Estimates, from a fitted model

# ML-estimated bulk modulus K [GPa]; ML-estimated melting point [K]; ML-estimated energy of formation [eV/at.]
Tb0.98Er0.02 is 39.5 1600 -0.07
SrNiSn2S6 is 43.6 1200 -0.90
Ni2GeTe4 is 51 950 -0.24
Y2P3O9 is 78 1500 -3.13
Ti2InSi is 116 1700 -0.53
Ca2S6SmTa (C2/m) is 69 1700 -1.94
Ca0.8Cd0.2Cr2O4 is 191 2200 -2.59
La2ZnO4 is 116 1900 -3.18
As2O is 22.7 790 -0.66
ErIn1.4Mg0.6Pd (Immm) is 85 1400 -0.73
TaN0.3708O0.5562 is 303 2400 -1.64
GdBS3 is 67 1400 -1.45
Ir3Au2Ge3 is 192 1300 -0.17
CsAs3 is 12.2 810 -0.32
Ti0.4Ho0.6H1.5 is 95 1400 -0.61
La0.18Ca0.82MnO3 (Pnma) is 180 1900 -2.66
Tb2AlGa2 is 75 1500 -0.68
Co2Bi3O7 is 67 1300 -1.28
Cd0.97Sb0.12As1.88 is 44.2 870 -0.08
NSi2 is 94 1600 -0.45
Ti2AlGe (P63/mmc) is 114 1800 -0.58
LiCdSb is 41.4 970 -0.44
Cs2RbH3 is 9.1 690 -0.29
Sn2Al6Pt21 is 226 1700 -0.69
PtSe is 104 1500 -0.32
NaZnH3 is 21.4 510 -0.17
SiC4N4 is 44.2 680 0.19
ScSbO4 is 201 2100 -2.65
Tb0.95Ce0.05 is 39.2 1500 -0.05
YbRu4P12 is 173 1700 -0.66
Mg8Br5 (I-43m) is 30.6 950 -0.99
CaCd3Ga2Te3O16 is 152 1500 -1.69